Values estimated by a neural network (not first-principles results)

ML-r2SCAN+rVV10 run on BaYO2F (space group P4/mmm) finished: estimated rate of change of the minimum vertical gap with the natural logarithm of volume = -1.9 eV